Estimates from a network trained on simulations for known or invented materials (not first-principles results).

1. Cu2CoP3 (space group Cmmm): ML-r²SCAN cohesive energy Ec 3.9 eV atom⁻¹
2. Zr2Pt3Cl4O5F6 (space group P21): ML-r²SCAN cohesive energy Ec 4.7 eV atom⁻¹
3. Ca6ZrO8 (space group Fm-3m): ML-r²SCAN+rVV10 cohesive energy Ec 6.2 eV atom⁻¹
4. Li2CaSn2Te4 (space group R-3m): ML-r²SCAN+rVV10 cohesive energy Ec 3.4 eV atom⁻¹